Estimates from a network trained on simulations for known or invented materials.

We ran ML-r2SCAN meta-GGA on TbTi4Mn intermetallic (#12) and found that its bulk modulus is 81 GPa.